# A fitted model's guesses for known or invented materials (not first-principles results)

When monolayer ZrS3 on IrO2(110) is calculated with ML-r²SCAN+rVV10 with HSE06 band edges (remark: this method failed a lab check), the electron Schottky barrier is 0.75 eV. When P-3m1 SrMg2As2(0001) on R-3 ZnSnF6(01-12) is calculated with ML-r²SCAN+rVV10 (remark: this method failed a lab check), the work of separation W_sep is 0.76 J m-2. When Si(111) with a La2Sb overlayer, with interfacial O is calculated with ML-r2SCAN, the interfacial energy is -1.77 J m-2. When a-(GeO2)0.88(SiO2)0.12 is calculated with ML-r²SCAN+rVV10 (remark: a learned potential made the glass), the Young's modulus E is 45.3 GPa. We ran ML-r²SCAN with HSE06 band edges on GaN(000-1) with a Bi overlayer (remark: this method failed a lab check) and found that its electron Schottky barrier is 1.64 eV. We ran ML-r²SCAN+rVV10 with HSE06 band edges on monolayer arsenene supported on Pb(100) (remark: this method failed a lab check) and found that its electron Schottky barrier is 0.62 eV. When the ThTe2I2 homobilayer is calculated with ML-r²SCAN+rVV10 (remark: this method failed a lab check), the ideal work of separation is 0.214 J m-2. We ran ML-r2SCAN on monoclinic magnesium orthotellurate (Mg3TeO6) in P2_1/c, no. 14 and found that its orientation-averaged linear expansion coefficient α(300 K) is 9.2 10⁻⁶/K. When a Fe(110)/LiF(001) stack is calculated with ML-r²SCAN+rVV10 with HSE06 band edges, the electron Schottky barrier is 5.75 eV. We ran ML-r2SCAN on tetragonal Cs2Al5Si2F25 in P-4b2, no. 117 and found that its m_h* is 18.9 m_0. We ran ML-r2SCAN on an amorphous SiO2–HfO2 dielectric stack incorporating a layer of Na–Pr–O with cation fractions of 75% Na and 25% Pr (remark: a learned potential made the glass; this method failed a lab check; the HfO2 is largely crystalline) and found that its ΔV_th is -1.386 V. We ran ML-HSE06 on the (10-1) surface of Co3ZrO5 in P21/m (from the bulk band edges) and found that its E_vac − E_VBM is 5.51 eV.